{"compound": "La2N2S", "space_group": "#15", "method": "ML-HSE06", "electronic dielectric constant": 7.66}
{"compound": "interface of In0.625Ga0.375As0.4375P0.5625 with In0.5625Al0.125Ga0.3125As (substrate: InP(001))", "method": "ML-HSE06+SOC", "remark": "this method failed a lab check", "CBM of In0.5625Al0.125Ga0.3125As relative to In0.625Ga0.375As0.4375P0.5625 [eV]": -0.11}